Surrogate-model predictions

At the ML-r2SCAN+rVV10 level, rhombohedral Ba2NF (0001) covered by MAX-phase Zr2InN (0001) (remark: this method failed a lab check: work of separation) shows a work of interfacial separation of 1.3 J/m2. According to ML-r2SCAN+rVV10, orthorhombic CoB (001) covered by tetragonal NbAs (101) has a work of interfacial separation of 3.4 J/m2. At the ML-r2SCAN+rVV10 level, hexagonal Pt2Si3 (0001) covered by hexagonal Zr5Si3 (0001) shows a work of interfacial separation of 3.3 J/m2. At the ML-r2SCAN+rVV10 level, F-43m NiMnSb(100) on I4/mcm Ta2Si(101) shows a work of interfacial separation of 4 J/m2. According to ML-r2SCAN+rVV10, orthorhombic GeSe (100) covered by hcp Os (0001) (remark: this method failed a lab check: work of separation) has a work of interfacial separation of 2 J/m2. At the ML-r2SCAN+rVV10 level, Pu2C3-type Y2C3 (100) covered by L10 MnPt (001) shows a work of interfacial separation of 2.5 J/m2. According to ML-r2SCAN+rVV10, Tl (0001) in contact with TiSi2 (111) (C54 structure) (remark: this method has passed no lab check, and failed one on pairs that react) has a work of separation (WoS) of 1 J/m2. At the ML-r2SCAN+rVV10 level, tetragonal Ni3P (110) covered by tetragonal Nb3B2 (100) shows a work of interfacial separation of 3.8 J/m2. At the ML-r2SCAN+rVV10 level, tetragonal PbClF (001) covered by cubic SrTl (110) (remark: this method failed a lab check: work of separation) shows a work of interfacial separation of 0.8 J/m2. At the ML-r2SCAN+rVV10 level, fcc Ni (100) covered by hcp Tl (10-10) shows a work of interfacial separation of 2.3 J/m2. At the ML-r2SCAN+rVV10 level, Pnma BaCO3(001) on Pmn21 Cu2HgSiSe4(110) shows a work of interfacial separation of 0.4 J/m2. At the ML-r2SCAN+rVV10 level, β-Ag2MoO4 (111) covered by tetragonal CuAu (101) (remark: this method failed a lab check: work of separation) shows a work of interfacial separation of 1.1 J/m2.